Output of a DFT surrogate for known or invented materials (not first-principles results):

When Gd9Al3Ga4O24 (Cmm2) (at 300 K) is calculated with ML-DFT-r2SCAN, the coherences' conductivity κ_C as a percentage of total lattice thermal conductivity is 22.5.

When YHf2ScTa2O12 (R3m) (at 300 K) is calculated with ML-DFT-r2SCAN, the coherences' conductivity κ_C as a percentage of total lattice thermal conductivity is 27.5.

We ran ML-DFT-r2SCAN on Al2 C9 La4 N18 (C2/m) (300 K) and found that its coherences' conductivity κ_C as a percentage of total lattice thermal conductivity is 15.3.

When Au2 Ba1 Ge1 S4 (Pban) (300 K) is calculated with ML-DFT-r2SCAN, the coherences' conductivity κ_C as a percentage of total lattice thermal conductivity is 7.4.

When Be2 Hg2 Pb1 S9 Zn4 (I-4) (300 K) is calculated with ML-r2SCAN+rVV10, the coherences' conductivity κ_C as a percentage of total lattice thermal conductivity is 16.6.

When Br2 O2 Pb2 Zn1 (C2/m) (300 K) is calculated with ML-r2SCAN+rVV10, the coherences' conductivity κ_C as a percentage of total lattice thermal conductivity is 8.9.

We ran ML-DFT-r2SCAN on Ba3 Mn4 P1 S22 Y9 (P-1) (300 K) and found that its coherences' conductivity κ_C as a percentage of total lattice thermal conductivity is 24.8.

When CuAlBe2 (I-42d) (at 300 K) is calculated with ML-DFT-r2SCAN, the coherences' conductivity κ_C as a percentage of total lattice thermal conductivity is 2.4.

When Si10C9 (C222) (at 300 K) is calculated with ML-DFT-r2SCAN, the coherences' conductivity κ_C as a percentage of total lattice thermal conductivity is 0.3.

We ran ML-r2SCAN+rVV10 on Nb3V2AsS4O26 (C2) (at 300 K) and found that its coherences' conductivity κ_C as a percentage of total lattice thermal conductivity is 43.0.

We ran ML-DFT-r2SCAN on Sr2GeTe2O10 (P1) (at 300 K) and found that its coherences' conductivity κ_C as a percentage of total lattice thermal conductivity is 11.7.

When FeZr3Cl15 (P212121) (at 300 K) is calculated with ML-r2SCAN+U, the coherences' conductivity κ_C as a percentage of total lattice thermal conductivity is 36.3.

When Cd1 Cs1 Ho1 Se3 (Cmcm) (300 K) is calculated with ML-r2SCAN+rVV10, the coherences' conductivity κ_C as a percentage of total lattice thermal conductivity is 6.0.

We ran ML-r2SCAN+rVV10 on Be1 In4 P4 S1 (R3m) (300 K) and found that its coherences' conductivity κ_C as a percentage of total lattice thermal conductivity is 0.3.

When As2 Be1 Ni2 O8 (R-3) (300 K) is calculated with ML-r2SCAN+U, the coherences' conductivity κ_C as a percentage of total lattice thermal conductivity is 3.5.

When Be3As2 (Ia-3) (at 300 K) is calculated with ML-DFT-r2SCAN, the coherences' conductivity κ_C as a percentage of total lattice thermal conductivity is 3.1.

When Cr1 Fe3 O8 Zn2 (R-3m) (300 K) is calculated with ML-r2SCAN+U, the coherences' conductivity κ_C as a percentage of total lattice thermal conductivity is 2.1.

When orthorhombic Ca2Sn (300 K) is calculated with ML-DFT-r2SCAN, the coherences' conductivity κ_C as a percentage of total lattice thermal conductivity is 9.5.

We ran ML-r2SCAN+rVV10 on In1 K2 Sc1 Te4 (Fddd) (300 K) and found that its coherences' conductivity κ_C as a percentage of total lattice thermal conductivity is 19.5.

When Bi1 Ga1 O3 (R-3c) (300 K) is calculated with ML-DFT-r2SCAN, the coherences' conductivity κ_C as a percentage of total lattice thermal conductivity is 22.3.

When P1 S10 V2 (P21212) (300 K) is calculated with ML-r2SCAN+rVV10, the coherences' conductivity κ_C as a percentage of total lattice thermal conductivity is 10.8.

When F3 Sr1 (R-3) (300 K) is calculated with ML-r2SCAN+U, the coherences' conductivity κ_C as a percentage of total lattice thermal conductivity is 22.4.

We ran ML-DFT-r2SCAN on Al1 As1 Be1 S1 (R3m) (300 K) and found that its coherences' conductivity κ_C as a percentage of total lattice thermal conductivity is 0.0.

When SrB2S4 (I422) (at 300 K) is calculated with ML-r2SCAN+rVV10, the coherences' conductivity κ_C as a percentage of total lattice thermal conductivity is 3.2.

We ran ML-r2SCAN+U on Co1 Cu1 Ga3 Sm2 Te3 (Pnma) (300 K) and found that its coherences' conductivity κ_C as a percentage of total lattice thermal conductivity is 11.6.

When N7 Si4 Y2 (Cm) (300 K) is calculated with ML-DFT-r2SCAN, the coherences' conductivity κ_C as a percentage of total lattice thermal conductivity is 6.3.

We ran ML-DFT-r2SCAN on C12H13N3O4 (Cc) (300 K) and found that its coherences' conductivity κ_C as a percentage of total lattice thermal conductivity is 28.5.

When V6Co4Te3P4O34 (P-31c) (at 300 K) is calculated with ML-r2SCAN+U, the coherences' conductivity κ_C as a percentage of total lattice thermal conductivity is 17.0.

When Hf1 In2 O5 (Pnma) (300 K) is calculated with ML-DFT-r2SCAN, the coherences' conductivity κ_C as a percentage of total lattice thermal conductivity is 28.9.

We ran ML-r2SCAN+rVV10 on In4 S8 Si1 (F-43m) (300 K) and found that its coherences' conductivity κ_C as a percentage of total lattice thermal conductivity is 10.3.

We ran ML-DFT-r2SCAN on AlRuCl6 (R-3) (at 300 K) and found that its coherences' conductivity κ_C as a percentage of total lattice thermal conductivity is 3.2.

When Ca2 In1 Li1 Mg10 S14 (P1) (300 K) is calculated with ML-DFT-r2SCAN, the coherences' conductivity κ_C as a percentage of total lattice thermal conductivity is 14.6.